BaMg3Rh2 (space group P21, monoclinic) by ML-DFT-r2SCAN → ε″ (interband, 2 eV) 16.7
LaIrMoC (space group P4/nmm, tetragonal) by ML-DFT-r2SCAN → single-crystal elastic constant C66 87.4 GPa
Sr2MgPt3As4 (space group P-4m2, tetragonal) by ML-DFT-r2SCAN → density of states at the Fermi level 0.279 per eV per atom
La2Ti4Co5P9Ir9 (space group P-6) by ML-DFT-r2SCAN → single-crystal elastic constant C33 348 GPa
Mn6RhO2 (space group P-62m, hexagonal) by ML-DFT-r2SCAN → ε″ (interband, 1.25 eV) 24.4
Ag2ZrBr6 (space group C2/c, monoclinic) by ML-DFT-r2SCAN → energy spacing of the two uppermost valence bands 0.013 eV
Tm5Mg3In7Au43 (space group P4/mmm) by ML-DFT-r2SCAN → longitudinal sound velocity 3.09 km s⁻¹
Y12Ca6Si (space group Im-3, cubic), (211) face by ML-DFT-r2SCAN → average surface stress (fxx + fyy)/2 (positive in tension) 0.39 N/m
Au(111) on CaO(110) (rock salt structure) by ML-r2SCAN+rVV10 → film–substrate separation 2.49 Å
Ga2B (space group P-1, triclinic) by ML-DFT-r2SCAN → reflectance (λ = 550 nm) 66.3 %
Sm2CoNi3P4 (space group P-4m2) by ML-DFT-r2SCAN → Ranganathan–Ostoja-Starzewski anisotropy index 0.135
Rb3P11 (space group Pbcn, orthorhombic) by ML-r2SCAN+rVV10 → mh* (∥ c) 4.8 m_e